Diffusion of interstitial Ag in AgVO3 (silver metavanadate) (No. 148) (ion charge: 1, path: the easiest) was studied in ML-r2SCAN on a learned potential's paths, where its migration barrier equals 0.17 eV.

Within ML-r2SCAN+rVV10, Cu3Au(111) on HfO2(110) (polar orthorhombic hafnia structure) (remark: this method failed a lab check) is found to have a work of separation of 1.31 J/m².

Within ML-r2SCAN+rVV10, ZrSnTiO6 (Cm) is found to have a formation energy of -2.99 eV per atom.

The (112) face of ordered Ba0.5Sr0.5ZrTe4 (No. 57) was studied in ML-r²SCAN, where its work function equals 4.43 eV.